Surrogate-model predictions

hexagonal La2O3 (P-3m1), Te on O's site next to interstitial C by surrogate HSE06 (remark: shallow levels aren't counted) → +6/+4 charge-state transition energy above the VBM 1.17 eV
baddeleyite-type HfO2, nearest-neighbour configuration of the Cu_i defect and Re substituting for Hf by ML-estimated HSE06 (remark: shallow levels aren't counted) → transition level above valence band (+3/+2) 2.31 eV
rutile GeO2 (P42/mnm), boron at a germanium site next to a Ta_Ge substitution by estimated HSE06 (remark: shallow levels aren't counted) → thermodynamic charge transition level (+1/0) from the valence band 0.26 eV
monoclinic ZrO2, one Hf atom in place of a host Zr atom in the first coordination shell of a single Ca atom replacing Zr by ML-predicted HSE06 (remark: shallow levels aren't counted) → thermodynamic 0/-2 level above the valence band 1.26 eV
α-quartz SiO2, Cu at an interstitial site in the first coordination shell of a single As atom replacing Si by estimated HSE06 (remark: shallow levels aren't counted) → +1/0 ionization level above the VBM 3.1 eV
zinc-blende AlAs, nearest-neighbor pair of Nb replacing an Al atom and Cd substituting for Al by ML-estimated HSE06 (remark: shallow levels aren't counted) → transition level above valence band (0/-1) 1.48 eV
beta-Si3N4 (P63/m), Na atom at an interstitial site beside Ge on the Si site by surrogate HSE06 (remark: shallow levels aren't counted) → energy of the +1/-1 transition above the valence band top 3.79 eV
anatase TiO2, B on Ti's site next to a vacancy of O by estimated HSE06 (remark: shallow levels aren't counted) → thermodynamic +2/+1 level above the valence band 0.83 eV
zinc-blende GaAs, Li on Ga's site next to Sr on Ga's site by ML-predicted HSE06 (remark: shallow levels aren't counted) → transition level for -1/-2 relative to the VBM 0.59 eV
wurtzite AlN, first-neighbour pair formed by the N vacancy and the N vacancy by ML-estimated HSE06 (remark: shallow levels aren't counted) → thermodynamic charge transition level (+1/0) from the valence band 3.74 eV
bixbyite In2O3, complex of Nb replacing an In atom and a Mn atom at an interstitial site by estimated HSE06 (remark: shallow levels aren't counted) → +5/+4 level, VBM-referenced 0.89 eV
zinc-blende GaP (F-43m), 1NN complex of a single Ti atom replacing Ga with Al substituting for Ga by estimated HSE06 (remark: shallow levels aren't counted) → E(+1/0) − E_VBM 0.97 eV